Estimates for ideal, clean interfaces

* Fm-3m PtIn2(111) on R-3m YOF(0001): estimated r2SCAN+rVV10 (remark: this method failed a lab check: work of separation) ideal work of separation (W_sep) 0.35 J m⁻²
* Pm-3m YbIn (100)/I41/amd Mo2N (001): estimated r2SCAN+rVV10 ideal work of separation (W_sep) 2.56 J m⁻²
* Pm-3m RuAl (100)/I4/mmm TiAl3 (001): estimated r2SCAN+rVV10 ideal work of separation (W_sep) 5.61 J m⁻²
* C2/m TiO (001)/Pbcn CaNb2O6 (100): estimated r2SCAN+rVV10 (remark: this method failed a lab check: work of separation) ideal work of separation (W_sep) 1.28 J m⁻²
* Ir (001) on an α-silicon nitride-structured Si3N4 (0001) substrate: estimated r2SCAN+rVV10 (remark: this method failed its lab check) separation work 2.31 J m⁻²
* C2/c Cu6Sn5 (110)/Pbam Ru5Si3 (010): estimated r2SCAN+rVV10 ideal work of separation (W_sep) 3.26 J m⁻²
* Fm-3m Ag (110)/P-3m1 CaZn2P2 (0001): estimated r2SCAN+rVV10 (remark: this method failed a lab check: work of separation) ideal work of separation (W_sep) 1.23 J m⁻²
* Im-3m Ta (110)/Pm-3m Fe4N (100): estimated r2SCAN+rVV10 ideal work of separation (W_sep) 5.3 J m⁻²
* Rh (111) on a N-terminated tungsten carbide-structured TaN (0001) substrate: estimated r2SCAN+rVV10 (remark: this method has passed no lab check, and failed one on pairs that react) separation work 3.08 J m⁻²
* Fd-3m MgAl2O4 (100)/I41/a BaWO4 (001): estimated r2SCAN+rVV10 ideal work of separation (W_sep) 1.91 J m⁻²
* P-3m1 MgCl2 (0001)/Pmn21 Cu2MgSiSe4 (110): estimated r2SCAN+rVV10 ideal work of separation (W_sep) 0.18 J m⁻²
* P63/mmc Hf2S (0001)/Pnma Ca2Ge (001): estimated r2SCAN+rVV10 (remark: this method failed a lab check: work of separation) ideal work of separation (W_sep) 1.92 J m⁻²
* Fd-3m ZrW2 (110)/P-3m1 MgI2 (0001): estimated r2SCAN+rVV10 (remark: this method failed a lab check: work of separation) ideal work of separation (W_sep) 0.63 J m⁻²
* Fd-3m LuRh2 (100)/R-3m RbNdO2 (0001): estimated r2SCAN+rVV10 (remark: this method failed a lab check: work of separation) ideal work of separation (W_sep) 0.71 J m⁻²
* Pmmn Ag3Sn(100) on Fm-3m Ir(111): estimated r2SCAN+rVV10 ideal work of separation (W_sep) 3.06 J m⁻²
* P63/mmc Tb (0001)/R-3m Ti8C5 (0001): estimated r2SCAN+rVV10 ideal work of separation (W_sep) 3.56 J m⁻²